These calculated values have been blurred a little, so none is exact

At the approximate HSE06 level, Li in place of one Zn atom next to a missing Zn atom in zinc-blende ZnSe (F-43m) (remark: Li_Zn–v_Zn can rearrange into a lower defect) shows a position of the -2/-3 level above the VBM of 1.12 eV.
According to approximate HSE06, the In_Sn-Zn_Sn pair in rutile SnO2 (P42/mnm) (remark: the host may rearrange around In_Sn–Zn_Sn(0); the host may rearrange around In_Sn–Zn_Sn(-1)) has a 0/-1 thermodynamic level (from VBM) of 1.54 eV.
According to approximate HSE06, Be on C's site next to O on C's site in diamond (C) has a transition level above valence band (0/-1) of 2.48 eV.
At the approximate HSE06 level, the Nb_Mo substitutional defect immediately neighbouring a vacant S site in bulk 2H-MoS2 shows a E(-1/-2) − E_VBM of 1.53 eV.
According to approximate HSE06, a complex of F in place of one O atom and S on the O site in β-Ga2O3 (C2/m) (remark: the host may rearrange around F_O–S_O(+5); F_O–S_O(+5) may not be converged) has a transition level for +5/+3 relative to the VBM of 1.36 eV.
According to approximate HSE06, La on the Zr site next to a Sr_Zr substitution in monoclinic ZrO2 (remark: the host may rearrange around La_Zr–Sr_Zr(-1)) has a thermodynamic charge transition level (-1/-3) from the valence band of 2.07 eV.
At the approximate HSE06 level, a nearest-neighbor pair of a hafnium vacancy and titanium in place of one hafnium atom in ferroelectric orthorhombic HfO2 (remark: Ti_Hf–v_Hf(-4) may not be converged; Ti_Hf–v_Hf(-5) may not be converged; Ti_Hf–v_Hf can rearrange into a lower defect) shows a E(-4/-5) − E_VBM of 5.01 eV.
According to approximate HSE06, a complex of Zr in place of one Si atom and an O atom at an interstitial site in alpha-quartz SiO2 (P3221) has a (0/-1) level measured from the valence band maximum of 3.77 eV.
According to approximate HSE06, silicon on the aluminum site in sapphire (Al2O3) (remark: some electrons of Si_Al(-2) may be the host's own; some electrons of Si_Al(-3) may be the host's own) has a ε(-2/-3) referenced to the valence band edge of 7.75 eV.
At the approximate HSE06 level, a single N atom replacing Te and Cl substituting for Te side by side in ZnTe (F-43m) (remark: the host may rearrange around Cl_Te–N_Te(-2)) shows an energy of the 0/-2 transition above the valence band top of 2.48 eV.
At the approximate HSE06 level, a nearest-neighbor pair of a vacant Ga site and Si in place of one In atom in In0.5Ga0.5As, with In and Ga in alternate (001) planes (the real alloy is mostly random) (remark: Si_In–v_Ga can rearrange into a lower defect) shows a -1/-2 ionization level above the VBM of 0.13 eV.
According to approximate HSE06, a complex of a tungsten atom occupying a hafnium site and an extra, interstitial hydrogen atom in Hf0.5Zr0.5O2 in hafnia's polar orthorhombic form, with Hf and Zr in alternate (001) planes has a transition level above valence band (+3/+2) of 3.28 eV.
According to approximate HSE06, a carbon atom occupying a nitrogen site in beta-Si3N4 (P63/m) has a 0/-1 thermodynamic level (from VBM) of 2.34 eV.
At the approximate HSE06 level, the C_N substitutional defect in the first coordination shell of the Ga monovacancy in α-GaN (remark: C_N–v_Ga(0) can rearrange into a lower defect; C_N–v_Ga can rearrange into a lower defect) shows a 0/-3 charge-state transition energy above the VBM of 2.14 eV.
At the approximate HSE06 level, the first-neighbour pair formed by O at a site normally held by C and O on the C sublattice in 4H-SiC (P63mc) shows a transition level above valence band (0/-1) of 3.16 eV.
At the approximate HSE06 level, a complex of Mg in place of one In atom and P substituting for In in zinc-blende InP (F-43m) shows a transition level above valence band (0/-1) of 1.44 eV.